Machine-learning estimates, not calculations

At the ML-predicted r²SCAN+rVV10 level, Pmn21 Cu2MgSiS4(010) on Cmce LaOS(110) shows a work of interfacial separation of 0.8 J/m2. At the ML-predicted r²SCAN+rVV10 level, cubic LaPb3(110) grown on hexagonal LaZn5(11-21) shows a work of interfacial separation of 1.6 J/m2. At the ML-predicted r²SCAN+rVV10 level, rhombohedral NaLuS2(10-14) grown on cubic Mg2Si(111) shows a work of interfacial separation of 0.8 J/m2. According to ML-predicted r²SCAN+rVV10, orthorhombic Nb2C(100) grown on cubic YZn(100) has a work of interfacial separation of 3.3 J/m2. According to ML-predicted r²SCAN+rVV10, orthorhombic PdSi(011) grown on tetragonal AgAuF4(100) (remark: this method failed a lab check: work of separation) has a work of interfacial separation of 2.8 J/m2. At the ML-predicted r²SCAN+rVV10 level, cubic YZn(110) grown on triclinic HfZrO4(001) [baddeleyite (001)] (remark: this method failed a lab check: work of separation) shows a work of interfacial separation of 2.1 J/m2. According to ML-predicted r²SCAN+rVV10, D0a Cu3Al(021) grown on hexagonal YCu5(10-10) has a work of interfacial separation of 3 J/m2. At the ML-predicted r²SCAN+rVV10 level, trigonal SiO2(01-11) grown on B1 NaH(100) shows a work of interfacial separation of 2 J/m2. At the ML-predicted r²SCAN+rVV10 level, CrB-type TaB(111) grown on hexagonal ZrNi3(10-10) shows a work of interfacial separation of 4.7 J/m2. At the ML-predicted r²SCAN+rVV10 level, monoclinic TaSb2(001) grown on tetragonal Zr2Ni(110) shows a work of interfacial separation of 3.3 J/m2. At the ML-predicted r²SCAN+rVV10 level, tetragonal TaRu(101) grown on tetragonal Sr4As2O(101) (remark: this method failed a lab check: work of separation) shows a work of interfacial separation of 1.8 J/m2. At the ML-predicted r²SCAN+rVV10 level, a TiN(001) coating on Nb-terminated NbB2(0001) (remark: this method has passed no lab check, and failed one on pairs that react) shows a work of separation (WoS) of 3 J/m2. At the ML-predicted r²SCAN+rVV10 level, face-centered cubic Al(110) grown on orthorhombic SrSnO3(001) (remark: this method failed a lab check: work of separation) shows a work of interfacial separation of 2.4 J/m2. According to ML-predicted r²SCAN+rVV10, cubic LaSe(100) grown on hexagonal C(0001) has a work of interfacial separation of 0.5 J/m2. According to ML-predicted r²SCAN+rVV10, Cmcm ZrGe2(001) on Im-3m Mo(110) has a work of interfacial separation of 3.7 J/m2. At the ML-predicted r²SCAN+rVV10 level, hexagonal Ru(10-11) grown on trigonal IrGe4(10-10) shows a work of interfacial separation of 3.3 J/m2.